# Machine-learning estimates for possibly hypothetical materials

Task: estimate the ML-r2SCAN+rVV10 with HSE06 band edges result for monolayer Sb2Te3 on Ag(110) (remark: this method failed a lab check).
Answer: n-type SBH -0.32 eV

Task: estimate the ML-r2SCAN+rVV10 with HSE06 band edges result for monolayer PbI2 on Tl(10-10) (remark: this method failed a lab check).
Answer: n-type SBH -0.39 eV

Task: estimate the ML-r2SCAN+rVV10 with HSE06 band edges result for monolayer antimonene on Cr(110) (remark: this method failed a lab check).
Answer: n-type SBH 0.82 eV

Task: estimate the ML-r2SCAN+rVV10 with HSE06 band edges result for monolayer SnO on Re(0001) (remark: this method failed a lab check).
Answer: n-type SBH 1.59 eV